Surrogate-model predictions

crystal  space group  system  functional  remark  result
hexagonal lanthanum oxide  #164  F(O)-Ti(La)  estimated HSE06  -  E_bind (> 0 is attractive) for Fermi level at the conduction band minimum 0.31 eV
wurtzite AlN  P63mc  As on Al's site next to Sr on Al's site  estimated HSE06  -  E_bind (> 0 is attractive) for As(Al)•• + Sr(Al)′ ⇌ (As(Al)–Sr(Al))• 1.37 eV
cubic boron arsenide  -  Mg(B)-V(B)  surrogate HSE06  shallow levels aren't counted  (-3/-2) level relative to the valence band maximum 1.65 eV
bixbyite indium oxide  #206  Be(In)-Li(i)  ML-HSE06  -  E_bind (> 0 is attractive) for Be(In)′ + Li(i)• ⇌ (Be(In)–Li(i))× 0.98 eV
diamond-cubic Ge  Fd-3m  O on Ge's site next to S on Ge's site  ML-predicted HSE06  -  E_bind (> 0 is attractive) for O(Ge)• + S(Ge)• ⇌ (O(Ge)–S(Ge))•• 2.27 eV
zinc-blende GaSb  F-43m  Ga on Sb's site next to Mn on Ga's site  ML-HSE06  -  E_bind (> 0 is attractive) for Ga(Sb)× + Mn(Ga)× ⇌ (Ga(Sb)–Mn(Ga))× 0.61 eV
3C-gallium phosphide  -  S(P)-Ta(Ga)  ML-HSE06  -  E_bind (> 0 is attractive) for neutral defects 0.87 eV
wurtzite beryllium oxide  -  interstitial Ru diffusion, +1 charge state  estimated r2SCAN  -  migration barrier 1.46 eV
cubic diamond (carbon)  -  N(C)-Cl(i)  estimated HSE06  -  E_bind (> 0 is attractive) for N(C)× + Cl(i)′ ⇌ (N(C)–Cl(i))′ 2.95 eV
rutile titanium dioxide  #136  Nb(Ti)-Ni(i)  estimated HSE06  -  E_bind (> 0 is attractive) for Nb(Ti)• + Ni(i)× ⇌ (Nb(Ti)–Ni(i))• 0.09 eV
fcc iridium  -  Ir-vacancy-assisted migration of Ir-site Ga  ML-estimated r2SCAN  -  migration barrier 2.35 eV
zircon-type hafnium silicate  -  Na(Si)-V(Hf)  ML-predicted HSE06  -  E_bind (> 0 is attractive) for Na(Si)′′ + V(Hf)′′′′ ⇌ (Na(Si)–V(Hf))′′′′′′ -0.89 eV
zinc-blende cadmium telluride  -  F(Te)-P(Cd)  ML-predicted HSE06  shallow levels aren't counted  (0/+2) level relative to the valence band maximum 0.94 eV
YOF  R-3m  Ca migration by the vacancy mechanism, rhombohedral, on Y's site, paired with a vacancy of Y, charge -4  ML-predicted HSE06  -  migration barrier 2.75 eV
zinc-blende aluminum arsenide  -  interstitial C diffusion, +2 charge state  surrogate r2SCAN  -  migration barrier 0.96 eV
cubic indium phosphide  #216  V(In)-Be(i)  surrogate HSE06  -  E_bind (> 0 is attractive) for V(In)′′′ + Be(i)•• ⇌ (V(In)–Be(i))′ 3.4 eV
4H-silicon carbide  -  Fe(C)-Ga(C)  surrogate HSE06  shallow levels aren't counted  (-2/-1) level relative to the valence band maximum 2.62 eV
NiSi2  Fm-3m  Zn migration by the vacancy mechanism, fluorite-type, on Si's site, paired with a vacancy of Si  ML-r2SCAN  -  migration barrier 1.75 eV
tetragonal strontium titanate  -  Al(Ti)-Ge(Ti)  ML-estimated HSE06  shallow levels aren't counted  (-1/+1) level relative to the valence band maximum 0.43 eV
c-silicon  -  Be(Si)-In(Si)  ML-estimated HSE06  -  E_bind (> 0 is attractive) for Fermi level in the middle of the gap 0.01 eV
β-Ga2O3  C2/m  Ag on Ga's site next to Y on Ga's site  ML-estimated HSE06  -  E_bind (> 0 is attractive) for neutral defects 0.15 eV
IGZO  #10  Sr(In)-Zr(Ga), an ordered alloy  estimated HSE06  -  E_bind (> 0 is attractive) for Sr(In)′ + Zr(Ga)• ⇌ (Sr(In)–Zr(Ga))× 0.38 eV
theta-alumina  -  Sb(Al)-Si(Al)  estimated HSE06  shallow levels aren't counted  (+1/+3) level relative to the valence band maximum 3.21 eV
CuAu-I ordered InGaAs2  P-4m2  interstitial Co next to interstitial Cu, an ordered alloy  ML-HSE06  -  E_bind (> 0 is attractive) for Co(i)• + Cu(i)• ⇌ (Co(i)–Cu(i))•• -0.11 eV
cubic yttrium oxide  -  P(Y)-S(O)  estimated HSE06  -  E_bind (> 0 is attractive) for neutral defects 1.38 eV
baddeleyite (zirconia)  -  C(Zr)-Sr(Zr)  estimated HSE06  -  E_bind (> 0 is attractive) for C(Zr)× + Sr(Zr)′′ ⇌ (C(Zr)–Sr(Zr))′′ 1.11 eV
Cu2O  Pn-3m  Ga on Cu's site next to P on Cu's site  estimated HSE06  shallow levels aren't counted  (+1/+2) level relative to the valence band maximum 0.84 eV
rhombohedral perovskite lanthanum aluminate  -  As(La)-Nb(Al)  ML-estimated HSE06  -  E_bind (> 0 is attractive) for As(La)′′ + Nb(Al)• ⇌ (As(La)–Nb(Al))′ 1.16 eV
HfZrO4  Pc  In on Hf's site next to Ta on Zr's site, an ordered alloy  ML-estimated HSE06  -  E_bind (> 0 is attractive) for In(Hf)′ + Ta(Zr)′′′′ ⇌ (In(Hf)–Ta(Zr))′′′′′ -0.31 eV
cubic scandium oxide  #206  Al(Sc)-Cl(O)  ML-estimated HSE06  -  E_bind (> 0 is attractive) for Al(Sc)• + Cl(O)•• ⇌ (Al(Sc)–Cl(O))••• 0.9 eV
magnesium oxide  #225  B(Mg)-Se(O)  ML-estimated HSE06  shallow levels aren't counted  (0/+1) level relative to the valence band maximum 5.71 eV
beta-silicon nitride  #176  Fe(Si)-Zr(Si)  ML-HSE06  shallow levels aren't counted  (-3/-2) level's depth below the conduction band minimum 0.33 eV